{"formula": "Mn3AsN", "sg": "I4/mcm, #140", "xc": "ML-DFT (r2SCAN)", "R(650 nm) [%]": 48.6}
{"formula": "ZnTi2F", "sg": "P63/mmc", "xc": "ML-DFT (r2SCAN)", "R(650 nm) [%]": 53.4}
{"formula": "Ti9In2Ag2Pd5", "sg": "Cm, #8", "xc": "ML-DFT (r2SCAN)", "R(650 nm) [%]": 54.7}
{"formula": "Tm3Cu4Si4", "sg": "Immm, #71", "xc": "ML-DFT (r2SCAN)", "R(650 nm) [%]": 47.6}